Estimates, from a fitted model

Columns: ML-estimated photoelectric threshold [electron-volts]; ML-estimated bulk modulus [GPa]; ML-estimated melting temperature [kelvins]; ML-estimated forbidden gap [electron-volts]; ML-estimated shear modulus [GPa]
ZrSe1.35S0.65: 6.37, 37, 1543, 1.27, 24.7
Hg0.7Cd0.3Cl2: 8.55, 18, 588, 4.30, 7.2
HgK4F6: 7.12, 33, 887, 5.29, 12.8
CCs5N2SnF3: 3.43, 18, 748, 2.59, 8.4
NBr3: 7.14, 8.0, 249, 2.75, 5.0
Ag3SnBiSe4: 5.56, 36, 849, 0.91, 11.3
FeZn3Cl9: 8.03, 21, 648, 3.26, 9.6
Tl2Ge3Se3S: 5.12, 23, 715, 1.33, 10.5
Hg4MnC6S6N6Br4: 6.80, 16, 563, 3.00, 7.4
Li5SiAs3 (No. 14): 4.16, 40, 1304, 1.75, 31.1
Sc4S2SiSe6: 6.17, 58, 1516, 1.52, 28.3
P-3m1 ZrS0.37Se1.63: 6.34, 37, 1554, 1.22, 24.5
SnZn2Se3: 5.68, 36, 1087, 1.58, 20.5
CuPCCl3N2: 6.85, 15, 423, 3.70, 7.1
SeCl2: 7.27, 10, 349, 2.72, 5.5
Ga0.3In0.7P: 5.72, 73, 1302, 1.71, 38.5
ZrSe0.37S1.63: 6.79, 38, 1584, 1.60, 25.9
Cu1.07Au1.455B0.485O4: 7.05, 100, 1087, 1.56, 35.6
P6Mg6SiCd: 5.30, 62, 1525, 1.93, 32.8
Er2Zr1.3Ce0.7O7: 6.49, 160, 2343, 3.24, 81
TiRb2As2: 2.74, 22, 1105, 0.76, 10.2
Se0.3S0.7: 6.13, 10, 392, 2.29, 6.9
NaC7IF4: 6.62, 12, 581, 2.88, 5.1
Gd2O2PbN2: 4.63, 110, 1667, 1.41, 50.0
FeTeS3 (No. 12): 5.62, 39, 875, 1.14, 24.0
CH6NSnCl2.94I0.06 (No. 7): 6.67, 11, 409, 3.13, 5.7
Sn0.1Si0.9NiS3: 6.47, 41, 1252, 1.37, 25.2
Ni0.91Sr0.09O (No. 225): 5.36, 180, 2036, 3.56, 87
CH5N2InI3: 5.70, 11, 561, 2.10, 5.7
Li0.1Zn0.44Ge1.56Ga0.9N3: 6.39, 160, 1680, 3.14, 93
N2H8CdCl2I2: 6.52, 14, 561, 3.71, 6.7
CuBaOF: 4.01, 63, 1387, 3.11, 22.0